Surrogate-model predictions

Formula & System & Theory & Remark & +1/-1 level below the conduction band minimum [eV] \\
\hline
SiGe, ordered as zinc blende (the real alloy is random) & Cu interstitial paired with interstitial Ge & surrogate HSE06 & shallow levels aren't counted & 0.21 \\